Estimated by a model fitted to DFT

surrogate r2SCAN+rVV10 run on iridium(111) [Fm-3m]/scandium disilicate (110) [C2/m] (remark: this method failed a lab check: work of separation) finished: work of separation = 1.1 J m-2